Estimates for ideal, clean interfaces

{"compound": "P63/mmc YSF(0001) on R-3m RbSmO2(10-14)", "method": "ML-estimated r²SCAN+rVV10", "work of separation W_sep [J/m^2]": 1.13}
{"compound": "film of Nb2C(100) [Pnma] on TmAu(110) [Pm-3m]", "method": "ML-estimated r²SCAN+rVV10", "work of separation W_sep [J/m^2]": 3.17}
{"compound": "film of LiPd(10-10) [P-6m2] on PtSi(011) [Pnma]", "method": "ML-estimated r²SCAN+rVV10", "work of separation W_sep [J/m^2]": 2.98}
{"compound": "film of As(0001) [R-3m] on TaS2(0001) [P6_3/mmc]", "method": "ML-estimated r²SCAN+rVV10", "work of separation W_sep [J/m^2]": 0.41}